# Surrogate-model predictions

## RbAsF4 (No. 59)
ML-DFT-r2SCAN results
effective mass of electrons: 1.87 mₑ

## Sr3CaZn8Hg4S16 (No. 2)
ML-DFT-r2SCAN results
effective mass of electrons: 0.270 mₑ